Machine-learning estimates, not calculations

formula & symmetry & system & functional & remark & result \\
\hline
β-silicon nitride & - & Be–H complex (Be$_{i}$–H$_{i}$) & ML-estimated HSE06 hybrid DFT & - & pairing energy for neutral pair from neutral constituents (energy released on pairing) 2.25 eV \\
2H-tungsten disulfide & - & Cl–Y complex (Cl$_{S}$–Y$_{W}$) & ML-estimated HSE06 hybrid DFT & shallow levels aren't counted & (0/−) acceptor level above the valence band 0.28 eV \\
alpha-quartz silica & - & C–Cu complex (C$_{i}$–Cu$_{i}$) & ML-predicted HSE06 hybrid DFT & - & pairing energy for C$_{i}$ (q = -2) + Cu$_{i}$ (q = +1) -> (C$_{i}$-Cu$_{i}$) (q = -1) (energy released on pairing) 4.06 eV \\
IGZO (InGaZnO$_4$) & P2/m & Lu–Sn complex (Lu$_{In}$–Sn$_{In}$), an ordered alloy & ML-predicted HSE06 hybrid DFT & - & pairing energy for E$_F$ at the CBM (energy released on pairing) 0.03 eV \\
c-indium oxide & - & Ca–Hf complex (Ca$_{In}$–Hf$_{In}$) & estimated HSE06 hybrid DFT & - & pairing energy for neutral pair from neutral constituents (energy released on pairing) 2.53 eV \\
HfO2 & Pca21 & Mo on Hf's site next to interstitial Li & ML-HSE06 hybrid DFT & - & pairing energy for Mo$_{Hf}$ (q = -4) + Li$_{i}$ (q = +1) -> (Mo$_{Hf}$-Li$_{i}$) (q = -3) (energy released on pairing) 1.57 eV \\
wurtzite AlN & P63mc & O on N's site next to Y on Al's site & ML-HSE06 hybrid DFT & shallow levels aren't counted & (0/−) acceptor level below the conduction band 0.65 eV \\
hafnon (hafnium silicate) & - & C–Cl complex (C$_{Hf}$–Cl$_{O}$) & ML-predicted HSE06 hybrid DFT & shallow levels aren't counted & (3+/2+) triple donor level above the valence band 0.22 eV \\
β-Ga2O3 & C2/m & C on Ga's site next to Si on Ga's site & surrogate HSE06 hybrid DFT & - & pairing energy for neutral pair from neutral constituents (energy released on pairing) 0.33 eV \\
zinc-blende SiGe & F-43m & vacancy of Ge next to interstitial Cr, an ordered alloy & estimated HSE06 hybrid DFT & shallow levels aren't counted & (0/−) acceptor level above the valence band 0.52 eV \\
zinc oxide (ZnO) & - & interstitial Cl atom paired with an interstitial vanadium atom & ML-estimated HSE06 hybrid DFT & - & pairing energy for Cl$_{i}$ (q = +1) + vanadium$_{i}$ (q = +2) -> (Cl$_{i}$-vanadium$_{i}$) (q = +3) (energy released on pairing) -0.71 eV \\
zinc-blende silicon carbide & - & Sc–Mn complex (Sc$_{C}$–Mn$_{i}$) & estimated HSE06 hybrid DFT & - & pairing energy for Sc$_{C}$ (q = 0) + Mn$_{i}$ (q = +1) -> (Sc$_{C}$-Mn$_{i}$) (q = +1) (energy released on pairing) 1.74 eV \\
monoclinic ZrO2 & P21/c & Be on Zr's site next to Mg on Zr's site & estimated HSE06 hybrid DFT & shallow levels aren't counted & (0/−) acceptor level above the valence band 1.49 eV \\
alpha-alumina & R-3c & As–W complex (As$_{O}$–W$_{Al}$) & ML-predicted HSE06 hybrid DFT & - & pairing energy for As$_{O}$ (q = -1) + W$_{Al}$ (q = -1) -> (As$_{O}$-W$_{Al}$) (q = -2) (energy released on pairing) 0.77 eV \\
HZO (HfZrO$_4$) & Pc & C–Mn complex (C$_{O}$–Mn$_{Zr}$), an ordered alloy & ML-HSE06 hybrid DFT & shallow levels aren't counted & (7+/5+) transition level above the valence band 0.38 eV \\
zinc telluride (ZnTe) & - & Mo$_{i}$ diffusion, charge state +1 & ML-predicted r2SCAN meta-GGA & - & migration barrier 0.99 eV \\
gallium nitride (GaN) & - & Si–Ta complex (Si$_{Ga}$–Ta$_{Ga}$) & estimated HSE06 hybrid DFT & shallow levels aren't counted & (3+/2+) triple donor level above the valence band 2.05 eV \\
CuAu-I ordered InGaAs$_2$ & - & Hf–W complex (Hf$_{In}$–W$_{Ga}$), an ordered alloy & estimated HSE06 hybrid DFT & - & pairing energy for neutral pair from neutral constituents (energy released on pairing) -0.2 eV \\
silicon (Si) & - & diffusion of Si-site Ru via Si vacancies, charge state +1 & ML-r2SCAN meta-GGA & - & migration barrier 1.61 eV \\
rutile germanium dioxide & - & La–Si complex (La$_{Ge}$–Si$_{Ge}$) & ML-predicted HSE06 hybrid DFT & - & pairing energy for neutral pair from neutral constituents (energy released on pairing) 0.42 eV \\
tetragonal strontium titanate & I4/mcm & Sc–Zn complex (Sc$_{Ti}$–Zn$_{Sr}$) & surrogate HSE06 hybrid DFT & shallow levels aren't counted & (0/−) acceptor level above the valence band 0.47 eV \\
La2O3 & P-3m1 & Re migration by the vacancy mechanism, hexagonal, on La's site, paired with a vacancy of La, charge +1 & estimated HSE06 hybrid DFT & - & migration barrier 2.55 eV \\
zinc-blende GaP & F-43m & I on P's site next to interstitial F & ML-HSE06 hybrid DFT & - & pairing energy for I$_{P}$ (q = 0) + F$_{i}$ (q = -1) -> (I$_{P}$-F$_{i}$) (q = -1) (energy released on pairing) 0.45 eV \\
diamond (carbon) & - & Se–Sn complex (Se$_{C}$–Sn$_{C}$) & ML-predicted HSE06 hybrid DFT & - & pairing energy for neutral pair from neutral constituents (energy released on pairing) -0.98 eV \\
gallium antimonide (GaSb) & - & Ga–Mg complex (Ga$_{Sb}$–Mg$_{Ga}$) & estimated HSE06 hybrid DFT & - & pairing energy for neutral pair from neutral constituents (energy released on pairing) 0.42 eV \\
rhombohedral lanthanum aluminate & - & As$_{i}$ diffusion, charge state +1 & ML-HSE06 hybrid DFT & - & migration barrier 1.47 eV \\
gallium arsenide (GaAs) & - & P–Fe complex (P$_{As}$–Fe$_{i}$) & ML-estimated HSE06 hybrid DFT & - & pairing energy for P$_{As}$ (q = 0) + Fe$_{i}$ (q = 0) -> (P$_{As}$-Fe$_{i}$) (q = 0) (energy released on pairing) 0.1 eV \\
diamond-cubic Ge & Fd-3m & Zn on Ge's site next to Zn on Ge's site & ML-predicted HSE06 hybrid DFT & - & pairing energy for Zn$_{Ge}$ (q = -2) + Zn$_{Ge}$ (q = -2) + h⁺ -> (Zn$_{Ge}$-Zn$_{Ge}$) (q = -3) (energy released on pairing) -0.75 eV \\
zinc-blende InP & F-43m & Ag on In's site next to Zn on In's site & ML-HSE06 hybrid DFT & - & pairing energy for Ag$_{In}$ (q = 0) + Zn$_{In}$ (q = -1) + h⁺ -> (Ag$_{In}$-Zn$_{In}$) (q = 0) (energy released on pairing) 0.29 eV \\
rhodium (Rh) & - & diffusion of Rh-site Re via Rh vacancies & ML-estimated r2SCAN meta-GGA & - & migration barrier 2 eV \\
h-boron nitride & P6$_3$/mmc & W substituting for B paired with an interstitial vanadium atom & surrogate HSE06 hybrid DFT & - & pairing energy for E$_F$ at the CBM (energy released on pairing) 2.17 eV \\
rutile tin dioxide & P4$_2$/mnm & La–P complex (La$_{Sn}$–P$_{O}$) & surrogate HSE06 hybrid DFT & - & pairing energy for La$_{Sn}$ (q = -1) + P$_{O}$ (q = +1) -> (La$_{Sn}$-P$_{O}$) (q = 0) (energy released on pairing) 0.85 eV \\